Learned estimates of DFT results (not first-principles results)

[ML-r2SCAN+rVV10] C2Sr12F6Se2O6P2U2 (P-1) (remark: without LO-TO splitting): top zone-centre optical mode = 900 1/cm
[ML-r2SCAN] layered trirutile LiNbMoO6 (201), from the bulk band edges: ionisation energy = 7.77 eV
[an ML model of a dielectric-dependent hybrid+SOC] Ca0.5Pb0.5HfO3/PbSnO3 on KTa0.25Nb0.75O3(001) (remark: this method failed a lab check): ΔE_c (PbSnO3 relative to Ca0.5Pb0.5HfO3) = -1.78 eV
[ML-r2SCAN+rVV10 with HSE06 band edges] I4/mmm WSi2(101) on P6322 BaAl2O4(0001) (remark: this method failed a lab check): electron Schottky barrier = 1.58 eV
[ML-r2SCAN+rVV10] Rb6Hg3Sb4WAu11Se11 (P1): shear elastic modulus = 7.3 GPa
[ML-r2SCAN, quasi-harmonic to first order] LiTb4Ga6Rh6 (Im-3m): α_V/3 at 300 K (r2SCAN) = 12.0 ×10⁻⁶ K⁻¹
[ML-HSE06] BaSrNbN3 (R3m), Nb vacancy (remark: further charges may be stable): charge-state transition level (0/-1) referenced to the VBM = 2.11 eV
[ML-PBEsol] V6CrTcN4F4 (P-4m2): predicted energy gap = 0.00 eV